{"formula": "La7Hf9C16", "sg": "R-3m", "case": "(10-14) surface", "xc": "ML-BEEF-vdW, on RPBE's structures", "adsorption energy of H by BEEF-vdW [eV]": -1.1}
{"formula": "LaSc0.25Al0.75O3/AgNb0.5Ta0.5O3 heterostructure, pseudomorphic on KNbO3(001)", "xc": "an ML model of a dielectric-dependent hybrid + SOC", "remark": "this method failed a lab check", "hole barrier from the first layer into the second [eV]": -0.7}